This document contains no calculations or measurements, only machine-learned estimates of what each named method would give. Some random noise has been added.

Result for RuAl(110) deposited over 4.9 atoms of O per square nanometre on CrB-type NbB(111) (remark: this method has passed no lab check, and failed one on pairs that react), ML-r2SCAN+rVV10 level, work of separation: 2.7 J/m2.
Q: What is the ML-HSE06 binding energy for the Na_i defect with Sn on the Si sublattice as its nearest neighbour in SiGe (remark: all defects neutral)? A: about 0.5 eV.
Within the ML-HSE06 approximation, the binding energy (cost of moving the two defects far apart, all species neutral) for a complex of one vanadium atom in an interstitial position and Br occupying one O site at nearest-neighbour separation in hexagonal La2O3 takes the value -0.5 eV.
At the ML-r2SCAN level, the interface segregation energy (lowest-energy interface site minus semiconductor bulk site) for an interstitial B atom sitting between the V3Pt film and the Ge(111) surface (remark: an idealized interface) is -3.10 eV.
Using ML-r2SCAN+rVV10, we find that the impurity-modified work of separation for an overlayer of Ba(110) on Co2Si-type Ni2Si(100) with 2.00 ML of F at the buried interface (remark: this method has passed no lab check, and failed one on pairs that react) is 2.06 J/m2.
In this work, the cluster binding energy (isolated neutral vacancy and dopants minus the neutral cluster) for the vacancy-dopant cluster GaC3V in silicon at the ML-HSE06 level is 2.9 eV.
The ML-HSE06 neutral complex binding energy for Ru at an interstitial site and Pt substituting for Ge in adjacent positions in the SiGe lattice is about 1.8 eV.
Result for one Ti atom in an interstitial position located at the SiGe(001)/Zn boundary (remark: an idealized interface), ML-r2SCAN level, segregation energy per atom (most stable interface position minus a position inside the semiconductor): -1.52 eV.
Estimated association energy (energy released on pairing, with all species neutral) for the Na interstitial and the Hf_Sc substitutional defect in adjacent positions in the Sc2O3 lattice (ML-HSE06): 0.3 eV.
In ML-r2SCAN, the interface segregation energy (lowest-energy interface site minus semiconductor bulk site) associated with an extra Pt atom between lattice sites at the junction of amorphous Al2Mg2O5 and Si(001) (remark: an idealized interface; a learned potential made the glass) is -1.3 eV.
Based on ML-HSE06, the defect binding energy (pair and separate parts all uncharged, positive means bound) for an interstitial Mn atom trapped at a vacancy in silicon is estimated at 2.8 eV.
What does ML-HSE06 give for the defect binding energy (pair and separate parts all uncharged, positive means bound) of one Pd atom in an interstitial position paired with the Zr interstitial at nearest-neighbour distance in SiC (P63mc)? 3.3 eV.
The ML-r2SCAN number for the segregation energy of a single Se atom replacing Si sitting between the Au2Ga (relaxed from COD 1510410) film and the Si(001) surface (remark: an idealized interface) is -1.9 eV.
What does ML-r2SCAN give for the solute segregation energy (energy with the dopant at its preferred interface site less that with it in the semiconductor) of Mg substituting for Si located at the Si(111)/Ni5Ga3 (relaxed from COD 1523251) boundary (remark: an idealized interface)? -2.83 eV.
Turning to interstitial Zr at the interface between La and Si(001) (remark: an idealized interface), the ML-r2SCAN interfacial dopant segregation energy amounts to -1.5 eV.
For the neutral complex binding energy for the H-on-O substitution with one O atom in an interstitial position as its nearest neighbour in CeO2 (Fm-3m), the ML-HSE06 value is 2.85 eV.
For reference, the ML-r2SCAN interfacial dopant segregation energy for substitutional Al at the boundary between Si(110) and a film of SrSi (relaxed from COD 1538529) (remark: an idealized interface) is -1.2 eV.
